Estimates from a network trained on simulations.

tetragonal PtRuO₄ (platinum ruthenium oxide) (#88), Pt vacancy migration, ion charge: 3, path: the easiest by ML-HSE06 on a learned potential's paths → migration energy barrier 2.54 eV
monoclinic Mn(NO₃)₂ (#14), Mn vacancy migration, ion charge: 2, path: the easiest by ML-r2SCAN+rVV10 on a learned potential's paths → migration energy barrier 1.76 eV
monoclinic SnRuS (tin ruthenium sulfide) (#14), migration of the S interstitial, path: the easiest by ML-r2SCAN+rVV10 on a learned potential's paths → migration energy barrier 0.90 eV
monoclinic Sc₄SiSe₂S (#10), S vacancy migration, path: the easiest by ML-r2SCAN on a learned potential's paths → migration energy barrier 3.12 eV
SrAc3S4 (P63/mmc), Sr migration by the vacancy mechanism, path: the easiest by ML-r2SCAN+rVV10 on a learned potential's paths → migration energy barrier 1.44 eV
triclinic BaMgZn₂P₄ (barium magnesium zinc phosphide) (#2), Mg vacancy migration, path: the easiest by ML-r2SCAN+rVV10 on a learned potential's paths → migration energy barrier 1.25 eV
rhombohedral SrWO₃ (strontium tungsten oxide) (#148), O vacancy migration, ion charge: -2, path: the easiest by ML-HSE06 on a learned potential's paths → migration energy barrier 1.13 eV
orthorhombic Ca₃MgCu₃ intermetallic (#63), Cu vacancy migration, path: the easiest by ML-r2SCAN on a learned potential's paths → migration energy barrier 0.79 eV